* Sr dissolved in Co (hcp) at 450 K: ML-r2SCAN grain boundary segregation free energy -1.9 eV
* Pb-doped Ag at 650 K: ML-r2SCAN grain boundary segregation free energy -0.3 eV
* Br-doped Ti at 900 K: ML-r2SCAN grain boundary segregation free energy -0.5 eV
* N in Mo at 600 K: ML-r2SCAN grain boundary segregation free energy -2.1 eV
* Cl-doped Pd at 850 K: ML-r2SCAN grain boundary segregation free energy -0.8 eV
* P in Ru at 900 K: ML-r2SCAN grain boundary segregation free energy -1.4 eV
* Sc-doped Ir at 500 K: ML-r2SCAN grain boundary segregation free energy -0.6 eV
* Hf-doped Cu at 650 K: ML-r2SCAN grain boundary segregation free energy -0.8 eV
* Li-doped Al at 400 K: ML-r2SCAN grain boundary segregation free energy -0.2 eV
* Rh-doped Cu at 550 K: ML-r2SCAN grain boundary segregation free energy -0.1 eV
* Si-doped Pd at 850 K: ML-r2SCAN grain boundary segregation free energy -0.9 eV
* Re in Cu at 700 K: ML-r2SCAN grain boundary segregation free energy -0.3 eV
* Ge-doped Cu at 900 K: ML-r2SCAN grain boundary segregation free energy -0.4 eV
* Pt-doped Al at 550 K: ML-r2SCAN grain boundary segregation free energy -0.6 eV
* Li dissolved in Co (hcp) at 500 K: ML-r2SCAN grain boundary segregation free energy -0.2 eV
* Li-doped Cu at 750 K: ML-r2SCAN grain boundary segregation free energy -0.2 eV
* P-doped Cu at 700 K: ML-r2SCAN grain boundary segregation free energy -0.8 eV
* As in Pd at 600 K: ML-r2SCAN grain boundary segregation free energy -0.7 eV
* O-doped Mo at 800 K: ML-r2SCAN grain boundary segregation free energy -2.6 eV
* Ru-doped Pd at 700 K: ML-r2SCAN grain boundary segregation free energy -0.2 eV
* Mn-doped Al at 550 K: ML-r2SCAN grain boundary segregation free energy -0.1 eV
* I-doped Ta at 450 K: ML-r2SCAN grain boundary segregation free energy -1.3 eV
* N in Pt at 900 K: ML-r2SCAN grain boundary segregation free energy -0.3 eV
* Se in Cu at 400 K: ML-r2SCAN grain boundary segregation free energy -0.9 eV
* Na-doped Ag at 850 K: ML-r2SCAN grain boundary segregation free energy -0.2 eV
* F-doped Al at 500 K: ML-r2SCAN grain boundary segregation free energy -0.8 eV
* Ti-doped Pd at 900 K: ML-r2SCAN grain boundary segregation free energy 0.0 eV
* Se-doped Ag at 900 K: ML-r2SCAN grain boundary segregation free energy -0.3 eV
* Sc-doped Ni at 650 K: ML-r2SCAN grain boundary segregation free energy -0.9 eV
* Te-doped Al at 750 K: ML-r2SCAN grain boundary segregation free energy -1.1 eV
* Mg-doped Ru at 600 K: ML-r2SCAN grain boundary segregation free energy -0.6 eV
* Cl-doped Ag at 600 K: ML-r2SCAN grain boundary segregation free energy -0.5 eV